crystal; theory; remark; result
interface of GaAs1−xPx (x = 0.3125) with AlAs1−xSbx (x = 0.1875) grown on GaAs(001); ML-HSE06+SOC; this method failed a lab check; CBO (AlAs0.8125Sb0.1875 − GaAs0.6875P0.3125) -0.15 eV
Zn0.1875Cd0.8125Se/In0.4375Ga0.5625P0.875Sb0.125 on AlP(001); ML-HSE06+SOC; this method failed a lab check; CBO (In0.4375Ga0.5625P0.875Sb0.125 − Zn0.1875Cd0.8125Se) 0.64 eV
interface of InAs1−xPx (x = 0.875) with InxGa1−xP (x = 0.375) grown on GaAs(001); ML-HSE06+SOC; this method failed a lab check; CBO (In0.375Ga0.625P − InAs0.125P0.875) 0.43 eV
interface of In0.375Al0.625As0.625Sb0.375 with In0.3125Al0.6875As0.8125P0.1875 grown on InP(001); ML-HSE06+SOC; this method failed a lab check; CBO (In0.3125Al0.6875As0.8125P0.1875 − In0.375Al0.625As0.625Sb0.375) -0.06 eV
AlAs/In0.3125Al0.5625Ga0.125As0.3125P0.6875 on GaAs(001); ML-HSE06+SOC; this method failed a lab check; CBO (In0.3125Al0.5625Ga0.125As0.3125P0.6875 − AlAs) 0.04 eV
interface of AlP with In0.125Al0.125Ga0.75As0.8125P0.1875 grown on In0.1875Al0.8125P(001); ML-HSE06+SOC; this method failed a lab check; CBO (In0.125Al0.125Ga0.75As0.8125P0.1875 − AlP) 0.50 eV
interface of InxAl1−xSb (x = 0.0625) with AlxGa1−xSb (x = 0.625) grown on InAs0.8125Sb0.1875(110); ML-HSE06+SOC; this method failed a lab check; CBO (Al0.625Ga0.375Sb − In0.0625Al0.9375Sb) -0.06 eV
interface of AlxGa1−xAs (x = 0.125) with GaAs1−xSbx (x = 0.75) grown on In0.425Ga0.575As(110); ML-HSE06+SOC; this method failed a lab check; CBO (GaAs0.25Sb0.75 − Al0.125Ga0.875As) 0.46 eV